Learned estimates of DFT results for materials that may not exist:

formula  space group  theory  real part of the dielectric constant at a wavelength of 633 nm
MgPdCuIn  F-43m  ML-DFT-r2SCAN  -6.8